- Pnma GeSe(001) on Pnnm FeP2(001): ML-r2SCAN+rVV10 (remark: this method failed a lab check) work of separation 1.31 J/m^2
- Ta2AuZn (space group Pmmn, orthorhombic), (110) slab: ML-r2SCAN specific surface energy 1.92 J/m^2
- P4/mmm Sr2Nb5O9(001) on F-43m BP(110): ML-r2SCAN+rVV10 with HSE06 band edges (remark: this method failed a lab check) Schottky barrier height for electrons 0.94 eV
- Zr3Ga (space group P63/mmc): ML-r2SCAN electron-phonon resistivity at 300 K 54 μΩ·cm